Machine-learning estimates, not calculations

Se migration by the interstitial mechanism in C [Fd-3m] (diamond-cubic, charge +1) was studied in surrogate r²SCAN, where its migration barrier equals 4.65 eV.

Within ML-r²SCAN, B migration by the interstitial mechanism in ZnTe [F-43m] (zinc-blende, charge +3) is found to have a migration barrier of 0.89 eV.

P migration by the interstitial mechanism in SiC [F-43m] (3C, charge +3) was studied in estimated HSE06, where its migration barrier equals 2.65 eV.

Co hopping between interstitial positions in zinc-blende GaAs (q = 0) was studied in ML-estimated r²SCAN, where its migration barrier equals 0.3 eV.

Within estimated HSE06, O-vacancy-assisted migration of O-site Cl in bixbyite Sc2O3 (q = +1) is found to have a migration barrier of 2.89 eV.

Within ML-predicted r²SCAN, vanadium migration by the interstitial mechanism in Ga2O3 [C2/m] (β-phase, charge +2) is found to have a migration barrier of 0.89 eV.

Within ML-r²SCAN, La hopping between interstitial positions in zircon-type ZrSiO4 (q = +3) is found to have a migration barrier of 1.59 eV.

Within ML-estimated r²SCAN, Ti-vacancy-assisted migration of Ti-site B in rock-salt TiN is found to have a migration barrier of 2.93 eV.

Within ML-r²SCAN, Ge migration by the interstitial mechanism in GaN [P63mc] (wurtzite, charge 0) is found to have a migration barrier of 1.03 eV.

O-vacancy-assisted migration of O-site Se in anatase TiO2 (q = +2) was studied in estimated r²SCAN, where its migration barrier equals 2.2 eV.

Co migration by the interstitial mechanism in Si [Fd-3m] (diamond-cubic, charge -1) was studied in surrogate r²SCAN, where its migration barrier equals 0.35 eV.

F migration by the interstitial mechanism in InGaAs2 [P-4m2] (ordered zinc-blende, charge +1) was studied in estimated r²SCAN, where its migration barrier equals 1 eV.

Within estimated r²SCAN, B-vacancy-assisted migration of B-site Ti in zinc-blende BAs (q = 0) is found to have a migration barrier of 4.03 eV.

Cu-vacancy-assisted migration of Cu-site O in fcc Cu was studied in surrogate r²SCAN, where its migration barrier equals 0.66 eV.

Ti migration by the interstitial mechanism in Si3N4 [P63/m] (β-phase, charge +1) was studied in ML-HSE06, where its migration barrier equals 0.9 eV.

Within ML-r²SCAN, Ge hopping between interstitial positions in bulk 2H-WS2 (q = 0) is found to have a migration barrier of 0.93 eV.

Zr-vacancy-assisted migration of Zr-site Zn in tetragonal ZrO2 (q = -6) was studied in ML-estimated HSE06, where its migration barrier equals 2.62 eV.

Within surrogate r²SCAN, Ta-vacancy-assisted migration of Ta-site C in WC-type TaN is found to have a migration barrier of 3.73 eV.